Estimated by a model fitted to DFT

m-HfO2, Li atom at an interstitial site beside a Fe atom occupying a Hf site | ML-HSE06 (remark: shallow levels aren't counted) | +2/+1 charge-state transition energy above the VBM: 0.39 eV